Calculated results with some random noise added

The -1 state of H in interstitial configuration in La2O3 in P-3m1 (hexagonal) was studied in approximate HSE06, where its migration barrier (within the (0 0 1) plane) equals 1.46 eV.
S_O–V_O pair carrying total charge +2 in anatase TiO2 was studied in approximate r2SCAN, where its activation energy for migration (in all three dimensions) equals 1.98 eV.
Within approximate r2SCAN, In migration by the interstitial mechanism in Sc2O3 in Ia-3 (bixbyite, charge +1) is found to have a long-range migration barrier (in all three dimensions) of 1.66 eV.
The S_Si-V_Si pair [+1] in SiC (4H, unpaired electrons: 1) was studied in approximate r2SCAN, where its migration barrier (within the (0 0 1) plane) equals 5.37 eV.
Interstitial He carrying total charge 0 in Y3Al5O12 in Ia-3d (garnet) was studied in approximate r2SCAN, where its migration enthalpy (along [1 -1 1]) equals 0.85 eV.
Bi on the Si site paired with a Si vacancy, q = -1 in silicon (unpaired electrons: 2) was studied in approximate HSE06 (remark: If the spin changes on the way, to 0 unpaired electrons, the barrier in r2SCAN could be as low as 1.65 eV; If the spin changes on the way, to 0 unpaired electrons, the barrier in HSE06 could be as low as 1.52 eV), where its migration barrier (in all three dimensions) equals 2.16 eV.
Cu migration by the vacancy mechanism in CaF2 in Fm-3m (fluorite-type, on Ca's site, paired with a vacancy of Ca, charge -2, unpaired electrons: 1) was studied in approximate HSE06, where its migration barrier (in all three dimensions) equals 2 eV.
Within approximate r2SCAN, Fe on interstitial sites with charge 0 in Y2O3 in Ia-3 (bixbyite, unpaired electrons: 2) is found to have an activation energy for migration (in all three dimensions) of 0.94 eV.